Estimated by a model fitted to DFT

crystal & theory & remark & work of separation per unit area [J/m2] \\
\hline
I4/mmm SrGa4(112) on F-43m YNiBi(100) & surrogate r²SCAN+rVV10 & this method failed a lab check: work of separation & 1.83 \\
rhombohedral KYS₂(0001) on top of tetragonal Ba₂SnO₄(001) & surrogate r²SCAN+rVV10 & - & 0.4 \\